Machine-learning estimates, not calculations

At the ML-estimated r2SCAN+rVV10 level, a film of cubic ScPt(110) on tetragonal Sr4As2O(001) (remark: this method failed a lab check: work of separation) shows a work of separation (WoS) of 1.37 J/m^2.

At the ML-estimated r2SCAN+rVV10 level, a film of cubic HfW2(110) on pyrochlore Ca2Ta2O7(110) (remark: this method failed a lab check: work of separation) shows a work of separation (WoS) of 1.9 J/m^2.

At the ML-estimated r2SCAN+rVV10 level, a film of tetragonal Cu2HgSiTe4(001) on cubic ZnGa2O4(100) shows a work of separation (WoS) of 0.96 J/m^2.

At the ML-estimated r2SCAN+rVV10 level, a film of tetragonal CuAu(101) on L12 ThRh3(100) shows a work of separation (WoS) of 3.33 J/m^2.

At the ML-estimated r2SCAN+rVV10 level, a film of rutile IrO2(100) on monoclinic CoGe(001) shows a work of separation (WoS) of 2.9 J/m^2.

According to ML-estimated r2SCAN+rVV10, a film of monoclinic CoGe(100) on tetragonal CuAl2(101) has a work of separation (WoS) of 2.83 J/m^2.

At the ML-estimated r2SCAN+rVV10 level, a film of hexagonal ZrB2(11-20) on orthorhombic HfSi(210) shows a work of separation (WoS) of 3.35 J/m^2.

At the ML-estimated r2SCAN+rVV10 level, a film of hexagonal V2AlC(0001) on C15 MgCu2(111) shows a work of separation (WoS) of 4.46 J/m^2.

At the ML-estimated r2SCAN+rVV10 level, Co(0001)/VN(110) (rock salt structure) (remark: this method has passed no lab check, and failed one on pairs that react) shows an interfacial cleavage energy of 3.73 J/m^2.

According to ML-estimated r2SCAN+rVV10, a film of hexagonal Ti(0001) on cubic ScPtSb(110) (remark: this method failed a lab check: work of separation) has a work of separation (WoS) of 3.11 J/m^2.

According to ML-estimated r2SCAN+rVV10, a film of tetragonal ZrAl3(001) on hexagonal MnSb(10-10) has a work of separation (WoS) of 1.83 J/m^2.

At the ML-estimated r2SCAN+rVV10 level, a film of cubic ThN(100) on hexagonal WN(10-10) shows a work of separation (WoS) of 2.89 J/m^2.

At the ML-estimated r2SCAN+rVV10 level, a film of hexagonal CuS(0001) on rhombohedral YI3(0001) (remark: this method failed a lab check: work of separation) shows a work of separation (WoS) of 0.32 J/m^2.

According to ML-estimated r2SCAN+rVV10, a film of tetragonal Pd4S(100) on rock-salt TmN(100) (remark: this method failed a lab check: work of separation) has a work of separation (WoS) of 2.38 J/m^2.

According to ML-estimated r2SCAN+rVV10, a film of orthorhombic TaNi3(001) on CsCl-type YbPd(111) has a work of separation (WoS) of 3.52 J/m^2.

According to ML-estimated r2SCAN+rVV10, a film of hexagonal TaSi2(10-10) on tetragonal TiGa3(101) has a work of separation (WoS) of 3.08 J/m^2.

According to ML-estimated r2SCAN+rVV10, a film of 4H SiC(0001)B on rhombohedral Ba3Nb2O8(0001) has a work of separation (WoS) of 1.82 J/m^2.

According to ML-estimated r2SCAN+rVV10, a film of hexagonal Li3As(0001) on orthorhombic CsS(010) has a work of separation (WoS) of 0.35 J/m^2.

At the ML-estimated r2SCAN+rVV10 level, Cmc21 HfGeTe4(010) on Cmc21 Bi2SiO5(100) shows a work of separation (WoS) of 0.16 J/m^2.

According to ML-estimated r2SCAN+rVV10, RuAl(110)/V-terminated V2AlC(0001) (211 MAX structure) (remark: this method has passed no lab check, and failed one on pairs that react) has an interfacial cleavage energy of 5.22 J/m^2.

According to ML-estimated r2SCAN+rVV10, a film of tetragonal CuAl2(101) on fcc Pt(110) has a work of separation (WoS) of 5.04 J/m^2.

According to ML-estimated r2SCAN+rVV10, I4/mcm CoSn2(101) on Pnma Nb2C(100) has a work of separation (WoS) of 2.9 J/m^2.

At the ML-estimated r2SCAN+rVV10 level, a film of rock-salt MgO(100) on cubic BaSnO3(110) shows a work of separation (WoS) of 0.9 J/m^2.

According to ML-estimated r2SCAN+rVV10, Pm-3m ScRh3(110) on R-3m Th3N4(01-15) (remark: this method failed a lab check: work of separation) has a work of separation (WoS) of 2.38 J/m^2.